Learned estimates of DFT results for known or invented materials (not calculations).

ML-r2SCAN meta-GGA predicts that the (3 1 -1) face of monoclinic Cs2Sb4H14PdRu2 (C2/m) has a valence band maximum below the vacuum level of 4.33 eV.
ML-r2SCAN meta-GGA gives the (0 1 0) face of orthorhombic MgB2C2 (Pnnm) a valence band maximum below the vacuum level of 2.30 eV.
ML-r2SCAN meta-GGA predicts that the (0 1 3) face of monoclinic K3NdV2O8 (P21/m) (remark: 4f levels left out) has a valence band maximum below the vacuum level of 5.72 eV.
ML-r2SCAN meta-GGA gives the (10-11) surface of CaMg2As2 (P-3m1) a valence band maximum below the vacuum level of 3.99 eV.
ML-r2SCAN+U+rVV10 predicts that the (0001) surface of Ni2SnPdO6 (R-3) has a valence band maximum below the vacuum level of 6.29 eV.
ML-r2SCAN+U gives the (0 0 1) face of orthorhombic nickel(IV) oxide (NiO2) (Pbca) a valence band maximum below the vacuum level of 6.86 eV.
ML-r2SCAN+rVV10 gives the (0001) face of hexagonal CsNdZr2N4 (P63/mmc) (remark: 4f levels left out) a valence band maximum below the vacuum level of 1.21 eV.
ML-r2SCAN+rVV10 gives the (0 1 0) face of monoclinic ordered GeSe0.2S0.8 (P21/c) a valence band maximum below the vacuum level of 5.07 eV.